# Approximate values from a learned model for known or invented materials (not first-principles results)

compound; space group; functional; result
BaCeCu2Ge2; P-3m1; ML-DFT-r2SCAN; crystallographic density Dx 6.6 g/cm^3
Mg2P10Zn3; P2_1/c; ML-DFT-r2SCAN; effective mass of holes in the c direction 0.7 m₀